Machine-learning estimates for known or invented materials

[ML-r2SCAN+rVV10] CuTaWO7 (P-1), T = 300 K: lattice thermal conductivity κ_pure of isotopically pure material = 6 W m-1 K-1
[ML-r2SCAN] CdFe2Te4 (Pmn21), T = 300 K: lattice thermal conductivity κ_pure of isotopically pure material = 1.8 W m-1 K-1
[ML-r2SCAN] SrIrO3 (P-1), T = 300 K: lattice thermal conductivity κ_pure of isotopically pure material = 4 W m-1 K-1
[ML-r2SCAN] Rb2Ga2GeO6 (Fdd2), at 300 K: lattice thermal conductivity κ_pure of isotopically pure material = 1.0 W m-1 K-1